compound, symmetry, case, functional, remark, result
Au4In3, "P2_1/c, No. 14", -, ML-DFT-PBEsol, -, formation energy per atom -0.19 eV per atom
Ta3Au on GaN(0001), -, -, ML-r2SCAN with HSE06 band edges, this method failed a lab check, n-type Schottky barrier 0.41 eV
CsCoMnS3, P21/m, -, ML-DFT-r2SCAN, -, formation energy per atom -0.98 eV per atom
"La0.5Y0.5Al0.5Sc0.5O3/AgTaO3 interface, pseudomorphic on SrTiO3(001)", -, -, an ML model of a dielectric-dependent hybrid with spin–orbit coupling, this method failed a lab check, conduction band offset E_c(second layer) − E_c(first layer) -2.69 eV
Mg2IrCu, "R3m, No. 160", -, ML-PBEsol with spin–orbit coupling, -, room-temperature resistivity 11.5 μΩ cm
a-As6Sb9Se85 (at.%), -, -, an ML model of a learned potential, -, dens. 4.39 g/cm^3
Ba2B4Se13, "P2_1/c, No. 14", N substitutional on Se (N_Se), ML-r2SCAN with HSE06 band edges, further charges may be stable, (-1/0) level relative to the valence band maximum 0.83 eV
C2H7YO8S, "P-1, No. 2", -, ML-r2SCAN+rVV10, -, shear elastic modulus 19.8 GPa
Ag5AlS4, Cc, -, ML-r2SCAN+rVV10, -, electron effective mass m* 0.207 m_e
FrBe2SbF8, "P-3, No. 147", (0001) surface plane, ML-r2SCAN+rVV10, -, surface energy per unit area 0.19 J/m2
Ti2PtSi2, P4/mbm, -, ML-DFT-r2SCAN, -, formation energy per atom -0.92 eV per atom
GeBi2Po2S2, R-3m, -, ML-r2SCAN+rVV10, -, estimated E_gap 0.31 eV
La6In5Ag, "C2/m, No. 12", -, ML-DFT-r2SCAN, -, formation energy per atom -0.56 eV per atom
BeGa2AgAsS3, "R-3m, No. 166", -, ML-DFT-HSE06, -, estimated E_gap 1.59 eV
Ca8Ga5Sn16Rh11, "P4/mmm, No. 123", -, ML-DFT-r2SCAN, -, shear elastic modulus 33.8 GPa
CdSe(110) [F-43m] on top of InS(010) [Pnnm], -, -, ML-r2SCAN+rVV10 with HSE06 band edges, -, valence band offset E_v(film) − E_v(substrate) -0.17 eV
"a-SiO2–Sc2O3 (90.7 mol% SiO2, 9.3 mol% Sc2O3)", -, -, an ML model of a learned potential, -, dens. 2.35 g/cm^3
"a-SrO–TiO2 (66 mol% SrO, 34 mol% TiO2)", -, -, ML-r2SCAN with HSE06's shift, a learned potential made the glass; this method failed a lab check, estimated Tauc gap energy E_T 4.71 eV
Ba2PdCu, "P6_3/mmc, No. 194", (10-12) surface plane, ML-DFT-r2SCAN, -, work function Φ 2.38 eV
LaYNi2O7, "Imma, No. 74", "(110) surface plane, from the bulk band edges", ML-r2SCAN+U, -, IP 5.78 eV
CaTi2O5, "P-1, No. 2", Nd substitutional on Ca (Nd_Ca), ML-DD-RSH-CAM, further charges may be stable; 4f levels left out, (0/+1) level relative to the valence band maximum 4.53 eV
SrMgSi, "Pnma, No. 62", -, ML-DFT-r2SCAN, without LO-TO splitting, highest Γ-point phonon frequency 286 cm⁻¹
LiBe4P3, Cmcm, at 300 K, ML-DFT-r2SCAN, -, k_L (no isotope scattering) 10.5 W/m·K
ZrAg3, "I4/mmm, No. 139", (301) surface plane, ML-DFT-r2SCAN, -, surface energy per unit area 1.34 J/m2
amorphous Si82Y14Al4 oxynitride with 73% N, -, -, ML-DFT-r2SCAN, a learned potential made the glass, dielectric constant κ (static) 9.7
CsTaB2O6, Pmn21, -, ML-r2SCAN+rVV10, -, B_0 70 GPa
La3ScZn44Pd4, "Cm, No. 8", -, ML-DFT-r2SCAN, -, B_0 96 GPa
Mg3SbN, "I4_1/acd, No. 142", -, ML-DFT-HSE06, -, estimated E_gap 1.52 eV
a-SiO2/a-HfO2 heterostructure with a ternary oxide interlayer of 75 cation% Ag and 25 cation% Zr, -, -, ML-DFT-r2SCAN, a learned potential made the glass; this method failed a lab check; the HfO2 is largely crystalline, shift in threshold voltage -0.843 V
Y8Bi7Te9, Cmm2, -, ML-DFT-HSE06, -, estimated E_gap 0.00 eV
Na14Cd7Sn7IrAuS30, P-1, -, ML-DFT-HSE06, -, estimated E_gap 2.01 eV
Ca5Cu4Bi3Ir, "P-4m2, No. 115", -, ML-DFT-r2SCAN, -, shear elastic modulus 28.0 GPa